Please note that all values here are machine-learned estimates of the indicated method's results, not actual calculations or measurements. Some random noise has been added.

With exchange and correlation described by estimated HSE06, the binding energy (neutral pair relative to its separate neutral parts, positive if bound) for substitutional F on the O site as a nearest neighbour of a single Cl interstitial in SnO2 (P42/mnm) is 1.5 eV.
The binding energy obtained with estimated HSE06 for a single Cu interstitial and Sb substituting for As in adjacent positions in the zinc-blende BAs lattice (remark: all defects neutral) is about 0.5 eV.
Estimated HSE06 | As occupying one Se site directly beside a single Na atom replacing W in monolayer WSe2 | neutral complex binding energy | about 0.99 eV
Turning to one Fe atom in place of a host Al atom adjacent to the C-on-N substitution in AlN, the estimated HSE06 defect-pair binding energy (all species neutral, positive for attraction) amounts to about 2.21 eV.
In the case of the Cr_Ga substitutional defect in the first coordination shell of interstitial Ru in In0.5Ga0.5As, with In and Ga in alternate (001) planes (the real alloy is mostly random), the neutral-state binding energy from estimated HSE06 is 1.2 eV.
Within the estimated HSE06 approximation, the neutral-pair binding energy (positive when the pair is more stable than its separate neutral parts) for Cd substituting for Sn paired with interstitial Li at nearest-neighbour distance in rutile SnO2 takes the value about 2.88 eV.
The estimated HSE06 functional places the pair binding energy (energy of the isolated neutral defects minus that of the neutral pair) for Br occupying one F site next to a single Nb interstitial in CaF2 at 0.2 eV.
The short answer is that the estimated HSE06 complex binding energy (sum of the two neutral formation energies minus that of the neutral pair) for Na occupying one Ga site and substitutional Pt on the Ga site side by side in GaN (P63mc) is about 1.0 eV.
The estimated HSE06 value of the defect binding energy (pair and separate parts all uncharged, positive means bound) for a single Cu atom replacing Ga paired with a single Mo atom replacing Ga at nearest-neighbour distance in GaSb (F-43m) is 0.34 eV.
The value we adopt for the estimated HSE06 defect-defect binding energy of Pt substituting for Mo and one O atom in place of a host Se atom in adjacent positions in the monolayer MoSe2 lattice (remark: all defects neutral) is 0.50 eV.
The estimated HSE06 value of the pair dissociation energy (energy needed to split the neutral pair into isolated neutral defects) for an interstitial Nb atom and one B atom in place of a host Ti atom on neighbouring sites in anatase TiO2 is 4.5 eV.
